Machine-learning estimates, not calculations

TaB<sub>2</sub>(10-11)/Na(100) junction; ML-predicted r²SCAN+rVV10; work per unit area to separate the interface into two free surfaces: 1.04 J m-2
hexagonal YSi<sub>2</sub>(10-10)/Pd<sub>4</sub>Se(001) junction; ML-predicted r²SCAN+rVV10; work per unit area to separate the interface into two free surfaces: 4.04 J m-2
P63/mmc Nb2AlC(0001) on C2/m Y2Si2O7(110); ML-predicted r²SCAN+rVV10 (remark: this method failed a lab check: work of separation); work per unit area to separate the interface into two free surfaces: 1.68 J m-2
Sr(001)/C49-structured HfSi<sub>2</sub>(111) interface; ML-predicted r²SCAN+rVV10 (remark: this method has passed no lab check, and failed one on pairs that react); reversible work per unit area to separate the interface into two free surfaces: 1.8 J m-2
ScRh<sub>3</sub>(111)/NbRh<sub>3</sub>(111) junction; ML-predicted r²SCAN+rVV10; work per unit area to separate the interface into two free surfaces: 5.26 J m-2
CuAl<sub>2</sub>(110)/NbC(100) junction; ML-predicted r²SCAN+rVV10; work per unit area to separate the interface into two free surfaces: 1.69 J m-2
Fd-3m PrMg2(110) on P6/mmm TaB2(10-11); ML-predicted r²SCAN+rVV10; work per unit area to separate the interface into two free surfaces: 2.73 J m-2
Ir(111)/cubic HfO<sub>2</sub>(111) junction; ML-predicted r²SCAN+rVV10 (remark: this method failed a lab check: work of separation); work per unit area to separate the interface into two free surfaces: 1.39 J m-2
TaN(11-20) (P-62m)/Gd<sub>2</sub>BiO<sub>2</sub>(103) junction; ML-predicted r²SCAN+rVV10; work per unit area to separate the interface into two free surfaces: 1.64 J m-2
P42/mnm ZnF2(100) on I4/mmm Cs2HgO2(110); ML-predicted r²SCAN+rVV10; work per unit area to separate the interface into two free surfaces: 0.47 J m-2
P63/mmc Ti2AlN(0001) on P4/mmm CuAu(110); ML-predicted r²SCAN+rVV10; work per unit area to separate the interface into two free surfaces: 4.43 J m-2
hexagonal C(0001)/V<sub>8</sub>N(100) junction; ML-predicted r²SCAN+rVV10; work per unit area to separate the interface into two free surfaces: 1.8 J m-2
Pm-3n Mo3Ge(100) on Fm-3m NbC(100); ML-predicted r²SCAN+rVV10; work per unit area to separate the interface into two free surfaces: 2.95 J m-2
TaB(010)/NaI(100) junction; ML-predicted r²SCAN+rVV10 (remark: this method failed a lab check: work of separation); work per unit area to separate the interface into two free surfaces: 0.8 J m-2
In(001)/BaAu<sub>2</sub>P<sub>4</sub>(001) junction; ML-predicted r²SCAN+rVV10 (remark: this method failed a lab check: work of separation); work per unit area to separate the interface into two free surfaces: 1.18 J m-2
FeRh(110)/ThSe<sub>2</sub>(001) junction; ML-predicted r²SCAN+rVV10 (remark: this method failed a lab check: work of separation); work per unit area to separate the interface into two free surfaces: 1.72 J m-2
Fm-3m Al(100) on P63/mmc Co(10-10); ML-predicted r²SCAN+rVV10; work per unit area to separate the interface into two free surfaces: 3.63 J m-2
TaSb<sub>2</sub>(10-1)/A15 W(111) junction; ML-predicted r²SCAN+rVV10; work per unit area to separate the interface into two free surfaces: 3.05 J m-2
Zr<sub>2</sub>InN(0001)/MnPt(110) junction; ML-predicted r²SCAN+rVV10; work per unit area to separate the interface into two free surfaces: 4.11 J m-2
Nb<sub>4</sub>AlC<sub>3</sub>(0001)/BaS(100) junction; ML-predicted r²SCAN+rVV10 (remark: this method failed a lab check: work of separation); work per unit area to separate the interface into two free surfaces: 1.17 J m-2
TaC(100)/YSb(100) junction; ML-predicted r²SCAN+rVV10; work per unit area to separate the interface into two free surfaces: 1.09 J m-2
TiO(20-1)/KGa<sub>3</sub>(112) junction; ML-predicted r²SCAN+rVV10 (remark: this method failed a lab check: work of separation); work per unit area to separate the interface into two free surfaces: 1.61 J m-2
NdB<sub>6</sub>(111)/hexagonal NbN(10-10) junction; ML-predicted r²SCAN+rVV10; work per unit area to separate the interface into two free surfaces: 1.79 J m-2
Ag(100)/Ag<sub>3</sub>AsS<sub>4</sub>(010) junction; ML-predicted r²SCAN+rVV10 (remark: this method failed a lab check: work of separation); work per unit area to separate the interface into two free surfaces: 1.09 J m-2
Sr<sub>2</sub>SnS<sub>4</sub>(100)/LiI(110) junction; ML-predicted r²SCAN+rVV10; work per unit area to separate the interface into two free surfaces: 0.71 J m-2
Mo(110)/NaScO<sub>2</sub>(10-14) junction; ML-predicted r²SCAN+rVV10 (remark: this method failed a lab check: work of separation); work per unit area to separate the interface into two free surfaces: 0.9 J m-2
Er(0001)/InBr(010) junction; ML-predicted r²SCAN+rVV10 (remark: this method failed a lab check: work of separation); work per unit area to separate the interface into two free surfaces: 1.76 J m-2
F-43m CdSe(110) on Fm-3m GeTe(100); ML-predicted r²SCAN+rVV10; work per unit area to separate the interface into two free surfaces: 0.51 J m-2
PtCoO<sub>2</sub>(01-12)/LiAlGe(110) junction; ML-predicted r²SCAN+rVV10 (remark: this method failed a lab check: work of separation); work per unit area to separate the interface into two free surfaces: 2.06 J m-2
F-43m NiMnSb(111) on Fm-3m BaF2(111); ML-predicted r²SCAN+rVV10 (remark: this method failed a lab check: work of separation); work per unit area to separate the interface into two free surfaces: 1.32 J m-2
LiGa(100)/K<sub>2</sub>O(110) junction; ML-predicted r²SCAN+rVV10 (remark: this method failed a lab check: work of separation); work per unit area to separate the interface into two free surfaces: 1.17 J m-2
MoB<sub>2</sub>(01-12)/Cu<sub>3</sub>AsS<sub>4</sub>(010) junction; ML-predicted r²SCAN+rVV10 (remark: this method failed a lab check: work of separation); work per unit area to separate the interface into two free surfaces: 2.51 J m-2